Estimates from a network trained on simulations.

We ran ML-DD-r²SCANH with spin-orbit coupling on I₄KTl (P2₁2₁2₁, No. 19) and found that its estimated energy band gap is 2.39 eV.

When the junction between InAsP (18.75% P) and InAs, strained to GaAs₀.₅₆₂₅Sb₀.₄₃₇₅ (110) is calculated with ML-HSE06 with spin–orbit coupling (remark: this method failed a lab check), the hole barrier from InAs₀.₈₁₂₅P₀.₁₈₇₅ into InAs is -0.10 eV.